ML-r²SCAN gives melt-quenched amorphous Ti0.62N0.22H0.16 (density 2.172 g/cm³) (remark: a learned potential made the glass) a zero-frequency dielectric constant of 16.
ML-r²SCAN predicts that amorphous Zn65Si27Nb8 oxide (remark: a learned potential made the glass) has a zero-frequency dielectric constant of 11.
ML-r²SCAN predicts that melt-quenched amorphous magnesium lanthanum boron hafnium oxynitride (Mg0.6La0.21B0.11Hf0.08O0.713N0.351) (remark: a learned potential made the glass) has a zero-frequency dielectric constant of 16.
ML-r²SCAN predicts that melt-quenched amorphous Y0.42Hf0.33Zr0.25O1.79 (remark: a learned potential made the glass) has a zero-frequency dielectric constant of 20.
ML-r²SCAN predicts that melt-quenched amorphous GaSnInOx (Ga:Sn:In = 46:45:9) (remark: a learned potential made the glass) has a zero-frequency dielectric constant of 14.
ML-r²SCAN predicts that amorphous Cu60Y23Al11Ta6 oxide (remark: a learned potential made the glass) has a zero-frequency dielectric constant of 15.
ML-r²SCAN predicts that amorphous W48S52 (remark: a learned potential made the glass) has a zero-frequency dielectric constant of 15.
ML-r²SCAN gives melt-quenched amorphous Si0.63Sr0.2B0.14Al0.03O1.72 (remark: a learned potential made the glass) a zero-frequency dielectric constant of 5.9.